Calculated results with some random noise added

{"formula": "α-Al2O3", "sg": "R-3c", "case": "one La atom in place of a host Al atom in the first coordination shell of one Zr atom in place of a host Al atom", "xc": "approximate HSE06", "location of ε(0/-1) above the valence band edge [eV]": 7.66}
{"formula": "wurtzite GaN", "case": "Al_Ga-F_i complex", "xc": "approximate HSE06", "remark": "Al_Ga–F_i can rearrange into a lower defect", "thermodynamic charge transition level (+1/-1) from the valence band [eV]": 0.5}
{"formula": "InGaZnO4", "sg": "P2/m", "case": "W-on-In substitution in the first coordination shell of Sn on the Ga sublattice, an ordered alloy", "xc": "approximate HSE06", "remark": "Sn_Ga–W_In(+4) can rearrange into a lower defect; Sn_Ga–W_In(+4) may not be converged; Sn_Ga–W_In(+3) can rearrange into a lower defect", "transition level above valence band (+4/+3) [eV]": 1.65}
{"formula": "α-quartz SiO2", "sg": "P3221", "case": "C on Si's site next to interstitial K", "xc": "approximate HSE06", "+1/0 thermodynamic level (from VBM) [eV]": 5}
{"formula": "3C-SiC", "case": "O atom occupying a C site next to P replacing a Si atom", "xc": "approximate HSE06", "transition level for +2/+1 relative to the VBM [eV]": 0.8}
{"formula": "monoclinic HfO2", "sg": "P21/c", "case": "complex of substitutional carbon on the oxygen sublattice and substitutional lutetium on the hafnium sublattice", "xc": "approximate HSE06", "0/-3 level, VBM-referenced [eV]": 3.44}
{"formula": "molybdenite (MoS2)", "sg": "P63/mmc", "case": "N atom occupying a S site paired with Ta replacing a Mo atom", "xc": "approximate HSE06", "transition level above valence band (0/-1) [eV]": 0.37}
{"formula": "β-Ga2O3", "case": "Ca substituting for Ga directly beside F on the O sublattice", "xc": "approximate HSE06", "energy of the +1/0 transition above the valence band top [eV]": 0.37}